Estimates from a network trained on simulations for possibly hypothetical materials (not calculations).

Compound; Functional; Free energy of segregation to grain boundaries [eV]
I in the Al matrix (T = 700 K); ML-r2SCAN meta-GGA; -1.77
K in the Co matrix (T = 800 K); ML-r2SCAN meta-GGA; -1.85
Y in the Cu matrix (T = 700 K); ML-r2SCAN meta-GGA; -1.42
Fe in the Au matrix (T = 600 K); ML-r2SCAN meta-GGA; -0.10
N in the Cu matrix (T = 400 K); ML-r2SCAN meta-GGA; -0.68
Mo in Ni at 650 K; ML-r2SCAN meta-GGA; -0.28
Ba in the Co matrix (T = 550 K); ML-r2SCAN meta-GGA; -2.21
In in the Ta matrix (T = 400 K); ML-r2SCAN meta-GGA; -0.37
Y in the Al matrix (T = 750 K); ML-r2SCAN meta-GGA; -0.91
Nb in the Au matrix (T = 900 K); ML-r2SCAN meta-GGA; -0.18
Rh in the Al matrix (T = 500 K); ML-r2SCAN meta-GGA; -0.51
Cr in the Pt matrix (T = 850 K); ML-r2SCAN meta-GGA; 0.08